Ag(111)/Si-terminated X1 oxyorthosilicate-type La₂SiO₅(010) was studied in ML-r2SCAN+rVV10 with HSE06 band edges, where its E_c − E_F at the interface equals 2.43 eV.
Within ML-r2SCAN+rVV10 with HSE06 band edges, Ir(111) on MgWO4(010) (wolframite structure) is found to have an E_c − E_F at the interface of 1.15 eV.